# Neural-network predictions

BaAl$_{2}$(P$_{2}$O$_{7}$)$_{2}$ [P-1, triclinic], titanium on the aluminum site by ML-hybrid DFT (HSE06) (remark: further charges may be stable) → transition level ε(0/−) measured from the VBM 6.3 eV
BaZn(SeO$_{3}$)$_{2}$ [P2$_{1}$/c, monoclinic] by ML-DFT (r2SCAN) → ε$_{inf}$ 3.1
K$_{2}$Na$_{2}$HgAs$_{2}$ [R-3m, rhombohedral] by ML-r²SCAN+rVV10 → electron band mass 0.26 mₑ
NiCo2S4 [Fd-3m], (331) surface by ML-r²SCAN+rVV10 → γ$_{surf}$ 1.3 J m-2
MoSi2-type OsAl$_{2}$(001) with an orthorhombic GeS(100) overlayer by ML-r²SCAN+rVV10 (remark: this method failed a lab check) → work of separation W$_{sep}$ 1.5 J m-2
Ag(001)/Li-terminated LiAlO$_{2}$(101) (γ-LiAlO2 type) stack by ML-r²SCAN+rVV10 (remark: this method failed a lab check) → work of separation W$_{sep}$ 0.6 J m-2
Hf$_{3}$ScGa$_{3}$Sn$_{3}$(001) slab [P2/m, monoclinic] by ML-r²SCAN+rVV10 → work function Φ 4.5 eV
VBiAsP$_{3}$ [C2/m, monoclinic] by ML-r²SCAN+rVV10 → plasma frequency ω$_{p}$ 2.0 eV